Estimates, from a fitted model

Columns: ML-estimated room-temperature thermal conductivity [W/(m K)]; ML-estimated characteristic Debye temperature [K]; ML-estimated Young's modulus [GPa]; ML-estimated melting point [K]; ML-estimated bulk modulus [GPa]
Mg₂Ge₀.₇₃Si₀.₂₇, 3.90, 500, 106, 1350, 54
Bi4 S12 Si3 (I4̄3d), 1.04, 230, 48.6, 1130, 31.8
Bi1 Na9 Sb4 Te12, 0.443, 160, 27.9, 833, 22.4
cadmium manganese gallium selenide Cd₀.₆₉Mn₀.₃₁Ga₂Se₄ (I4̄2m), 1.75, 220, 54, 1225, 45.0
Ca2Mn2CuAs2O2, 2.37, 280, 106, 1492, 68
LiHgN, 5.5, 260, 92, 953, 74
cesium terbium chloride Cs₃Tb₂Cl₉ (P3̄m1), 0.69, 160, 22.6, 1091, 17.3
CaMnIrO6 (P312), 6.0, 380, 115, 1375, 97
ytterbium indium oxide Yb₃In₅O₁₂, 6.0, 420, 180, 2272, 168
tantalum manganese fluoride TaMnF₇, 1.47, 230, 35.0, 773, 17.9
Fe2 Ge3 Mg3 O12 (Ia3̄d), 5.9, 630, 197, 1709, 157
potassium thiogallate, 2.77, 250, 37.4, 1174, 31.5
ZnSiSe3, 1.70, 230, 49.0, 1073, 38.8
Li4HgP2, 2.62, 320, 62, 1064, 38.7
Na₀.₆₈Ag₀.₃InO₀.₅Te₁.₅ (I4̄2d), 0.55, 160, 30.3, 897, 27.6
Bi2 O7 Si2 (C2/m), 2.26, 360, 108, 1316, 79